Estimates from a network trained on simulations for materials that may not exist (not first-principles results).

formula; theory; remark; work of separation W_sep [J m-2]
double-layer MgBr2; ML-r²SCAN+rVV10; this method failed a lab check; 0.175